Rough figures, taken from calculations and perturbed at random

When a Nb–Ca defect pair (Nb$_\text{Hf}$–Ca$_\text{Hf}$) in monoclinic hafnium(IV) oxide in P2$_{1}$/c is calculated with approximate HSE06 hybrid DFT, the complex binding energy for Ca$_\text{Hf}^{2-}$ + Nb$_\text{Hf}^{1+}$ ⇌ (Ca$_\text{Hf}$–Nb$_\text{Hf}$)$^{1-}$ (energy cost of separating the pair) is 0.74 eV.